A fitted model's guesses for real and hypothetical materials (not calculations)

Cu(100)/CeO2(110) Schottky contact | ML-r2SCAN+rVV10 with HSE06 band edges (remark: this method failed a lab check) | p-type Schottky barrier 2.70 eV
WN(0001)/Nd2O2Se(0001) Schottky contact | ML-r2SCAN+rVV10 with HSE06 band edges (remark: this method failed a lab check; 4f levels left out) | p-type Schottky barrier 1.84 eV
Cmc21 MoP2(010) on Fm-3m LiCl(100) | ML-r2SCAN+rVV10 with HSE06 band edges (remark: this method failed a lab check) | p-type Schottky barrier 3.21 eV
AuSn4(110)/Cu2SiSe3(010) Schottky contact | ML-r2SCAN+rVV10 with HSE06 band edges (remark: this method failed a lab check) | p-type Schottky barrier 0.66 eV
LaSe(100)/AlSb(110) Schottky contact | ML-r2SCAN+rVV10 with HSE06 band edges (remark: this method failed a lab check) | p-type Schottky barrier 0.57 eV
Au(111)/Rb2P3(111) Schottky contact | ML-r2SCAN+rVV10 with HSE06 band edges (remark: this method failed a lab check) | p-type Schottky barrier 0.38 eV
HfSi(001)/CuAlTe2(110) Schottky contact | ML-r2SCAN+rVV10 with HSE06 band edges (remark: this method failed a lab check) | p-type Schottky barrier 0.80 eV
CuTe(001)/GeSb2Te4(0001) Schottky contact | ML-r2SCAN+rVV10 with HSE06 band edges (remark: this method failed a lab check) | p-type Schottky barrier -0.02 eV